Estimated by a model fitted to DFT

compound & system & method & remark & transition level for 0/-1 relative to the VBM [eV] \\
\hline
3C-SiC & Cl_C-V_Si complex & ML-HSE06 & shallow levels aren't counted & 2.23 \\